Estimated by a model fitted to DFT

Task: estimate the surrogate r²SCAN+rVV10 result for a SrMg(100)/YPt3(110) junction.
Answer: work of separation 4.04 J/m²

Task: estimate the surrogate r²SCAN+rVV10 result for Pnma PtSi(100) on P63/mmc LiO(0001) (remark: this method failed a lab check: work of separation).
Answer: work of separation 2 J/m²

Task: estimate the surrogate r²SCAN+rVV10 result for a Zr(0001)/NaCl(110) junction (remark: this method failed a lab check: work of separation).
Answer: work of separation 0.76 J/m²

Task: estimate the surrogate r²SCAN+rVV10 result for a Zr2Si(001)/V8N(100) junction.
Answer: work of separation 4.33 J/m²

Task: estimate the surrogate r²SCAN+rVV10 result for F-43m LiAlSi(110) on Im-3 IrAs3(110).
Answer: work of separation 2.08 J/m²

Q: What does surrogate r²SCAN+rVV10 give for Al(001) on LiNbO3(11−20) (lithium niobate structure) (remark: this method failed a lab check: a work of adhesion's change between two substrates)?
A: The work of separation is 1.2 J/m².

Q: What does surrogate r²SCAN+rVV10 give for a CuAu(110)/ZrC(100) junction?
A: The work of separation is 2.07 J/m².

Q: What does surrogate r²SCAN+rVV10 give for P63/m Sr3GaN3(0001) on P63mc ZnO(11-20)?
A: The work of separation is 1.75 J/m².

Q: What does surrogate r²SCAN+rVV10 give for Pm-3m Cu3Au(110) on Pm-3m LaCd(100)?
A: The work of separation is 2.82 J/m².

Q: What does surrogate r²SCAN+rVV10 give for P-62m Pd2Si(11-21) on P212121 BaGeO3(001) (remark: this method failed a lab check: work of separation)?
A: The work of separation is 1.05 J/m².

Task: estimate the surrogate r²SCAN+rVV10 result for Cmcm LaRh(010) on C2/c Cu6Sn5(100).
Answer: work of separation 1.87 J/m²

Q: What does surrogate r²SCAN+rVV10 give for a ZrTe5(010)/SmSI(0001) junction (remark: this method failed a lab check: work of separation)?
A: The work of separation is 0.15 J/m².